Source of all values: a machine-learned model estimating the named method's output, not calculations or measurements. Some random noise has been added.

The table lists the ML-estimated HSE06 binding energy (cost of moving the two defects far apart, all species neutral) for SiGe containing B on the Si sublattice and P at a site normally held by Ge as nearest neighbours as about 1.42 eV.
Method: ML-estimated HSE06; property: total binding energy; structure: a dopant-vacancy complex of composition NAl3V in silicon (remark: all defects neutral); value: about 5.6 eV.
For the first-neighbour pair formed by an interstitial Ni atom and the F-on-Si substitution in SiGe, ML-estimated HSE06 gives the complex binding energy (sum of the two neutral formation energies minus that of the neutral pair) as about 2.1 eV.
Method: ML-estimated HSE06; property: pair binding energy; structure: Cr at a site normally held by Ge and Mn at a site normally held by Ge in adjacent positions in the SiGe (F-43m) lattice (remark: all defects neutral); value: about 0.45 eV.
Property: defect-pair binding energy; system: the 1NN complex of O at a site normally held by Si with B at an interstitial site in SiGe, ordered as zinc blende (the real alloy is random) (remark: all defects neutral); ML-estimated HSE06 value: about 3.8 eV.
In this work, the interstitial-to-cluster binding energy for the complex formed when a single Ag interstitial joins a vacant site bordered by one C in substitutional positions in germanium (remark: all defects neutral) at the ML-estimated HSE06 level is 3.98 eV.
The ML-estimated HSE06 number for the pair dissociation energy (energy needed to split the neutral pair into isolated neutral defects) of the nearest-neighbour configuration of the Cd_Si substitutional defect and Ta at a site normally held by Si in SiGe is 1.1 eV.
Modelling the Cr_i defect bound to a dopant-vacancy complex of composition Sb3V in silicon with ML-estimated HSE06, one finds that the trap binding energy (last interstitial only, all species neutral, positive if trapped) is about 1.93 eV.
Using ML-estimated HSE06, we find that the binding energy for one Re atom in place of a host Si atom with Sc occupying one Si site as its nearest neighbour in SiGe, ordered as zinc blende (the real alloy is random) (remark: all defects neutral) is 1.0 eV.
The predicted pair binding strength (energy by which the neutral pair lies below its separate neutral constituents) for substitutional Sr on the Ge site and vanadium at a site normally held by Ge on neighbouring sites in Ge, using ML-estimated HSE06, is about 2.6 eV.
The overall cluster binding energy (all species neutral, positive when more stable than the fully separated parts) for the vacancy-dopant cluster Sn3BV in germanium, according to ML-estimated HSE06, is 1.68 eV.
Next is S at an interstitial site added to a vacancy decorated with three P on adjacent substitutional sites in Si (Fd-3m), where ML-estimated HSE06 puts the attachment energy (one extra neutral interstitial joining a neutral cluster, positive if bound) at 2.5 eV.
